CoNb₃Tb₅ in #186 by ML-r2SCAN → plasma frequency 1.9 eV
CoInSn₄ in #15 by ML-r2SCAN → plasma frequency 3.9 eV